1. zirconium niobium oxide glass (Zr0.64Nb0.36O2.18): ML-r2SCAN with HSE06's shift (remark: a learned potential made the glass; this method failed a lab check) estimated Eg (Tauc) 4.37 eV
2. aluminum zirconium boron oxide glass (Al0.54Zr0.27B0.19O1.635): ML-r2SCAN with HSE06's shift (remark: a learned potential made the glass; this method failed a lab check) estimated Eg (Tauc) 5.52 eV
3. amorphous Co53Hf47 oxide: ML-r2SCAN with HSE06's shift (remark: a learned potential made the glass; this method failed a lab check) estimated Eg (Tauc) 4.12 eV
4. SiYON glass (34.1 at.% Si, 5.1 at.% Y, 30.4 at.% O and 30.4 at.% N): ML-r2SCAN with HSE06's shift (remark: a learned potential made the glass; this method failed a lab check) estimated Eg (Tauc) 4.81 eV
5. amorphous Al40Cr25B24Si11 oxynitride with 27% N: ML-r2SCAN with HSE06's shift (remark: a learned potential made the glass; this method failed a lab check) estimated Eg (Tauc) 3.91 eV
6. amorphous Al45Hf31B24 oxide: ML-r2SCAN with HSE06's shift (remark: a learned potential made the glass; this method failed a lab check) estimated Eg (Tauc) 5.96 eV
7. Ti-doped SiO2 glass (22 cation % Ti): ML-r2SCAN with HSE06's shift (remark: a learned potential made the glass; this method failed a lab check) estimated Eg (Tauc) 4.97 eV
8. hafnium zirconium tantalum oxide glass (Hf0.43Zr0.33Ta0.24O2.12): ML-r2SCAN with HSE06's shift (remark: a learned potential made the glass; this method failed a lab check) estimated Eg (Tauc) 4.93 eV
9. silicon phosphorus oxide glass (Si0.68P0.32O2.16): ML-r2SCAN with HSE06's shift (remark: a learned potential made the glass; this method failed a lab check) estimated Eg (Tauc) 7.74 eV
10. tantalum tellurium hafnium oxide glass (Ta0.41Te0.34Hf0.25O2.205): ML-r2SCAN with HSE06's shift (remark: a learned potential made the glass; this method failed a lab check) estimated Eg (Tauc) 4.16 eV
11. SiHfON glass (26.6 at.% Si, 9.8 at.% Hf, 45.2 at.% O and 18.4 at.% N): ML-r2SCAN with HSE06's shift (remark: a learned potential made the glass; this method failed a lab check) estimated Eg (Tauc) 4.55 eV
12. germanium tungsten silicon oxide glass (Ge0.5W0.27Si0.23O2.27): ML-r2SCAN with HSE06's shift (remark: a learned potential made the glass; this method failed a lab check) estimated Eg (Tauc) 4.60 eV
13. amorphous Mg63La22Ba15 oxynitride with 13% N: ML-r2SCAN with HSE06's shift (remark: a learned potential made the glass; this method failed a lab check) estimated Eg (Tauc) 3.34 eV
14. amorphous Ge26Si45Se29: ML-r2SCAN with HSE06's shift (remark: a learned potential made the glass; this method failed a lab check) estimated Eg (Tauc) 1.11 eV
15. amorphous Si75Zr22Ta3 oxide: ML-r2SCAN with HSE06's shift (remark: a learned potential made the glass; this method failed a lab check) estimated Eg (Tauc) 5.87 eV
16. lanthanum niobium oxide glass (La0.53Nb0.47O1.97): ML-r2SCAN with HSE06's shift (remark: a learned potential made the glass; this method failed a lab check) estimated Eg (Tauc) 4.67 eV
17. As-Se-Sn glass (42 at.% Se and 15 at.% Sn, balance As): ML-r2SCAN with HSE06's shift (remark: a learned potential made the glass; this method failed a lab check) estimated Eg (Tauc) 0.94 eV
18. Zr-Mg-O glass (cation ratio Zr:Mg = 85:15): ML-r2SCAN with HSE06's shift (remark: a learned potential made the glass; this method failed a lab check) estimated Eg (Tauc) 5.16 eV
19. amorphous Si69Ni31 oxynitride with 34% N: ML-r2SCAN with HSE06's shift (remark: a learned potential made the glass; this method failed a lab check) estimated Eg (Tauc) 4.15 eV
20. zirconium hafnium aluminum oxide glass (Zr0.49Hf0.3Al0.21O1.895): ML-r2SCAN with HSE06's shift (remark: a learned potential made the glass; this method failed a lab check) estimated Eg (Tauc) 5.27 eV
21. SiCaAlON glass (29.1 at.% Si, 8.6 at.% Ca, 1.6 at.% Al, 43.7 at.% O and 17 at.% N): ML-r2SCAN with HSE06's shift (remark: a learned potential made the glass; this method failed a lab check) estimated Eg (Tauc) 5.54 eV
22. amorphous Al77Ge20Zr3 oxide: ML-r2SCAN with HSE06's shift (remark: a learned potential made the glass; this method failed a lab check) estimated Eg (Tauc) 4.97 eV
23. SiAlON glass (31.4 at.% Si, 10.5 at.% Al, 17.4 at.% O and 40.7 at.% N): ML-r2SCAN with HSE06's shift (remark: a learned potential made the glass; this method failed a lab check) estimated Eg (Tauc) 4.88 eV
24. Te-Se-Si-Ge glass (9 at.% Se, 8 at.% Si and 8 at.% Ge, balance Te): ML-r2SCAN with HSE06's shift (remark: a learned potential made the glass; this method failed a lab check) estimated Eg (Tauc) 0.69 eV